Surrogate-model predictions

Calculations on the Lu_Sr-Cr_i complex in antiferrodistortive SrTiO3 with surrogate HSE06 yield an energy released by the reaction Lu_Sr(+1) + Cr_i(+3) → Lu_Sr–Cr_i(+4) of 0.02 eV.
Calculations on a Co_i interstitial next to a Co atom at an interstitial site in C (space group Fd-3m) with ML-predicted HSE06 yield an energy gain upon Co_i(0) + Co_i(0) → Co_i–Co_i(0) of 1.72 eV.
Calculations on a Na_Al substitution beside Na in place of one Al atom in alpha-Al2O3 with estimated HSE06 yield a complex binding energy, Na_Al(0) + Na_Al(0) → Na_Al–Na_Al(0) of 1.9 eV.
With ML-estimated HSE06, we obtain for the nearest-neighbour configuration of a single As atom replacing Si and the O_i defect in ZrSiO4 (space group I41/amd) a complex binding energy for total charge +2 of -0.56 eV.
With ML-estimated HSE06, we obtain for substitutional N on the B sublattice next to Zr at a B site in bulk hexagonal BN a complex binding energy for total charge -1 of 2.31 eV.
With ML-estimated HSE06, we obtain for an interstitial Be atom adjacent to In substituting for Ga in zinc-blende GaAs (space group F-43m) a Fermi-level-dependent binding energy at the valence band's top of 0.06 eV.
Calculations on Be replacing a Si atom next to an extra, interstitial F atom in 3C-SiC (space group F-43m) with surrogate HSE06 yield a complex binding energy for total charge -1 of 2.26 eV.
Calculations on a nearest-neighbor pair of zinc replacing a gallium atom and a strontium atom occupying an indium site in In0.5Ga0.5As, with In and Ga in alternate (001) planes (the real alloy is mostly random) with ML-estimated HSE06 yield a pair binding energy (Sr_In(-1) + Zn_Ga(-1) + h⁺ → Sr_In–Zn_Ga(-1)) of -0.07 eV.
Calculations on the nearest-neighbour pair of Sc substituting for Ti and a vacant O site in rutile TiO2 with ML-estimated HSE06 yield a binding energy of the pair in charge state +2 of 0.06 eV.
With ML-HSE06, we obtain for the Ge_La substitutional defect next to Mg on the Al sublattice in rhombohedral LaAlO3 (space group R-3c) a binding energy in the neutral charge state of 4.09 eV.
Calculations on Cl on O's site next to interstitial N in cubic Sc2O3 with ML-estimated HSE06 yield a fixed-charge binding energy (q = +2) of -0.05 eV.
With ML-predicted HSE06, we obtain for one Ta atom in place of a host Mo atom immediately neighbouring the Sc-on-Mo substitution in bulk 2H-MoS2 a stabilization energy of the pair in Sc_Mo(-1) + Ta_Mo(-1) + h⁺ → Sc_Mo–Ta_Mo(-1) of -0.11 eV.
Calculations on Mn on Hf's site next to interstitial F in monoclinic HfO2 (space group P21/c) with ML-HSE06 yield a binding energy (positive if they attract) (Fermi level at mid-gap) of 0.21 eV.
With ML-predicted HSE06, we obtain for Ca in place of one Hf atom paired with a Hf vacancy in HfZrO4 (space group Pc) (an ordered alloy) a charge-conserving binding energy for Ca_Hf(-2) + v_Hf(-4) → Ca_Hf–v_Hf(-6) of -0.9 eV.
Calculations on B substituting for Y paired with interstitial F in bixbyite Y2O3 with ML-HSE06 yield an energy gain upon B_Y(-2) + F_i(-1) → B_Y–F_i(-3) of -0.02 eV.
With ML-estimated HSE06, we obtain for the first-neighbour pair formed by one Fe atom in place of a host Si atom and a vacancy left by a missing N atom in β-Si3N4 (space group P63/m) an energy released by the reaction Fe_Si(-1) + v_N(+1) → Fe_Si–v_N(0) of 2.12 eV.
With estimated HSE06, we obtain for Y on Si's site next to interstitial Na in alpha-quartz SiO2 a fixed-charge binding energy (q = -2) of 0.2 eV.
With ML-predicted HSE06, we obtain for the Be-on-Mg substitution immediately neighbouring one Cu atom in an interstitial position in MgO (space group Fm-3m) a pair binding energy (Be_Mg(+1) + Cu_i(+2) → Be_Mg–Cu_i(+3)) of 0.81 eV.
With ML-hybrid DFT (HSE06), we obtain for interstitial O next to interstitial vanadium (V, which isn't a vacancy) in diamond cubic Si (space group Fd-3m) an association energy (neutral pair from neutral constituents, isolated defects minus complex) of 0.66 eV.
With ML-HSE06, we obtain for I occupying one Te site paired with substitutional Na on the Zn site at nearest-neighbour distance in ZnTe (space group F-43m) a binding energy of the neutral pair of 2.92 eV.
Calculations on a vacant Ga site as a nearest neighbour of one Cl atom in place of a host N atom in wurtzite GaN (space group P63mc) with estimated HSE06 yield a binding energy of the neutral pair of 6.89 eV.
With ML-estimated HSE06, we obtain for a complex of a Cu_i interstitial and a nickel atom at an interstitial site in β-Ga2O3 a pair binding energy (Cu_i(-1) + Ni_i(0) → Cu_i–Ni_i(-1)) of 0.56 eV.
With ML-estimated HSE06, we obtain for Zn occupying one W site directly beside Fe at an interstitial site in 2H-WSe2 an energy released by the reaction Zn_W(-3) + Fe_i(+1) → Zn_W–Fe_i(-2) of 2.3 eV.
With estimated HSE06, we obtain for Zr on the In sublattice and a single Sr atom replacing In on neighbouring sites in InGaZnO4 (space group P2/m) (an ordered alloy) a binding energy for all-neutral constituents of 3.01 eV.